Approximate values from a learned model for possibly hypothetical materials (not first-principles results).

[ML-r2SCAN+rVV10] Cs₂AgAuCl₆ [Fm3̄m]: plasma energy = 1.92 eV
[ML-r2SCAN] Rh7Nb5 [P4/mmm], (106) surface: WF = 4.57 eV